Estimated by a model fitted to DFT

surrogate r2SCAN+rVV10 gives P21/c NdCuS2(001) on R-3m Bi2GeTe4(0001) a W_sep of 0.3 J/m². surrogate r2SCAN+rVV10 predicts that P6/mmm LaCu2(0001) on Fd-3m Bi2Ir2O7(111) has a W_sep of 4.14 J/m². surrogate r2SCAN+rVV10 predicts that monoclinic Ga2O3(100) with a BaZnO2(10-12) overlayer has a W_sep of 1.13 J/m². surrogate r2SCAN+rVV10 predicts that OsAl2(001) with a Li3Sb(110) overlayer has a W_sep of 1.4 J/m². surrogate r2SCAN+rVV10 gives SrNiF6(11-20) with a cubic C(111) overlayer a W_sep of 1.78 J/m². surrogate r2SCAN+rVV10 gives NaErS2(10-14) with a Zr3Te(100) overlayer (remark: this method failed a lab check: work of separation) a W_sep of 1.16 J/m². surrogate r2SCAN+rVV10 predicts that Pnma SrCaSi(001) on R-3 Y6WO12(11-20) has a W_sep of 1.52 J/m². surrogate r2SCAN+rVV10 gives Zn(0001) on top of Al2O3(11−20) (corundum structure) (remark: this method failed a lab check: a work of adhesion's change between two substrates) a W_sep of 0.67 J/m².